Estimates from a network trained on simulations for materials that may not exist (not simulated directly).

We ran ML-r2SCAN+rVV10 on SrH2(011) (Pnma) on CuAu3(110) (Pm-3m) and found that its shortest distance across is 1.57 Å. We ran ML-r2SCAN on Hf6TiTe15Se (P63mc) and found that its bulk over shear modulus is 1.48. When Ca2Al2Ge3Bi2O16 (P-1) (at 300 K) is calculated with ML-r2SCAN, the frequency below which heat is carried (50%) is 59.2 cm-1. We ran ML-r2SCAN on Ca2Mg6SnP6 (R-3) and found that its net magnetic moment is 0.000 μB per atom. We ran ML-r2SCAN+rVV10 with HSE06 band edges on Pnma YF3(010) on P63/mmc MoTe2(0001) and found that its conduction offset (film less substrate) is 3.52 eV. When Im-3m W(100) on I4/mmm CaO2(001) is calculated with ML-r2SCAN+rVV10, the interface dipole is -0.55 eV. We ran ML-r2SCAN+U on Na4Co3SO8 (R-3m, #166) and found that its density is 4.34 g/cm³. When FrTiGeF7 (Pmna) is calculated with ML-HSE06, the estimated least direct gap is 4.50 eV. We ran ML-r2SCAN+rVV10 on Rb3NpMn3AgTe7 (Cmcm, #63) and found that its estimated least direct gap is 0.93 eV. We ran ML-r2SCAN on Sr5Mg2 (C2/c) and found that its resistivity times mean free path is 38.7 ×10⁻¹⁶ Ω m². We ran ML-r2SCAN on InW14Nb (Cmmm, #65) and found that its daylight through a 10 nm film is 16.8 %. When Pd2CuO2F2 (I4/mmm, #139) (at 300 K) is calculated with ML-r2SCAN, the heat capacity weighted anharmonic linewidth percent of frequency is 1.40. When Li2BiGaS4 (Pmn2_1, #31) is calculated with ML-r2SCAN, the widest phonon gap is 19 cm-1. We ran ML-r2SCAN on Sc3Mg2Au3Ag (Amm2, #38) and found that its highest plasma frequency is 4.78 eV. We ran ML-r2SCAN+rVV10 shifted to the HSE06 gap on NaBaGaS3 (Pnma, #62) and found that its birefringence at long wavelengths is 0.043. We ran ML-r2SCAN+rVV10 with HSE06 band edges on P-3m1 SnS2(0001) on I-42d AgInSe2(101) and found that its conduction offset (film less substrate) is 0.14 eV.